{"formula": "MnVCo4Au2N2", "sg": "P4/mmm", "xc": "ML-r²SCAN", "11 component of the elastic stiffness tensor in Voigt notation [GPa]": 336}
{"formula": "Cs4KRbSb2", "sg": "I-4", "xc": "ML-r2SCAN with spin–orbit coupling", "α (VB spin splitting) [eV Å]": 0.109}